Output of a DFT surrogate (not simulated directly)

We ran ML-DFT-r2SCAN on NiAs2O4 (P2_1/c) (at 300 K) and found that its median phonon group velocity (heat-carrying modes) is 2.4 km/s.